Learned estimates of DFT results for known or invented materials:

- ZnWO4(010) grown on AlGaN2(010) [wurtzite (10-10)]: ML-r2SCAN+rVV10 with HSE06 band edges conduction-band offset (ZnWO4 minus AlGaN2) -1.72 eV
- TbPO4(100) grown on SrBiO3(010): ML-r2SCAN+rVV10 with HSE06 band edges (remark: 4f levels left out) conduction-band offset (TbPO4 minus SrBiO3) 4.54 eV
- Fm-3m MgSe(100) on P63mc AlN(11-20): ML-r2SCAN+rVV10 with HSE06 band edges conduction-band offset (MgSe minus AlN) -1.96 eV
- Fm-3m MgS(100) on Fm-3m MgS(100), fit 2: ML-r2SCAN+rVV10 with HSE06 band edges conduction-band offset (film minus the substrate) -0.03 eV
- Bi2GeO5(100) grown on AlGaAs2(100) [zincblende (110)], fit 2: ML-r2SCAN+rVV10 with HSE06 band edges conduction-band offset (Bi2GeO5 minus AlGaAs2) -0.80 eV
- ZnSnP2(110) grown on cubic CdS(111)A: ML-r2SCAN+rVV10 with HSE06 band edges conduction-band offset (ZnSnP2 minus CdS) 0.64 eV
- CsF(100) grown on La2Hf2O7(110), fit 2: ML-r2SCAN+rVV10 with HSE06 band edges conduction-band offset (CsF minus La2Hf2O7) -0.17 eV
- orthorhombic BaTiO3(010) grown on CaZnF4(101): ML-r2SCAN+rVV10 with HSE06 band edges conduction-band offset (BaTiO3 minus CaZnF4) -1.58 eV
- LaOS(201) grown on ZnAl2Se4(100): ML-r2SCAN+rVV10 with HSE06 band edges conduction-band offset (LaOS minus ZnAl2Se4) 1.23 eV
- Ga2AsP(100) [zincblende (110)] grown on SrBr2(001), fit 2: ML-r2SCAN+rVV10 with HSE06 band edges conduction-band offset (Ga2AsP minus SrBr2) -1.29 eV
- tetragonal ZrO2(100) grown on cubic GeTe(110): ML-r2SCAN+rVV10 with HSE06 band edges conduction-band offset (ZrO2 minus GeTe) 1.27 eV
- trigonal La2O3(0001) grown on NiF2(110): ML-r2SCAN+rVV10 with HSE06 band edges conduction-band offset (La2O3 minus NiF2) 0.52 eV